Surrogate-model predictions for possibly hypothetical materials (not calculations):

When Al(111) on a rock salt-type BaO(001) substrate is calculated with ML-r2SCAN+rVV10 (remark: this method failed a lab check), the contact angle is 93 degrees. We ran ML-r2SCAN+rVV10 on Ti(0001) on a rhombohedral trifluoride-type AlF₃(10−10) substrate (remark: this method failed a lab check) and found that its contact angle is 113 degrees. We ran ML-r2SCAN+rVV10 on Pb(001) on a paratellurite-type TeO₂(101) substrate (remark: this method failed a lab check) and found that its contact angle is 103 degrees. When Ga(010) on OsO2(101) (rutile structure) is calculated with ML-r2SCAN+rVV10 (remark: this method failed a lab check), the contact angle is 45 degrees. We ran ML-r2SCAN+rVV10 on Rh(111) on Ti-ended Ti2SnC(0001) (211 MAX structure) (remark: this method failed a lab check) and found that its contact angle is 0 degrees. We ran ML-r2SCAN+rVV10 on Ag(111) on an orthorhombic perovskite-type NaTaO₃(001) substrate (remark: this method failed a lab check) and found that its contact angle is 122 degrees. When Cr(110) on CaCO3(10−14) (calcite structure) is calculated with ML-r2SCAN+rVV10 (remark: this method failed a lab check), the contact angle is 135 degrees. When TiN(001) on a rhombohedral trifluoride-type AlF₃(11−20) substrate is calculated with ML-r2SCAN+rVV10 (remark: this method failed a lab check), the contact angle is 136 degrees.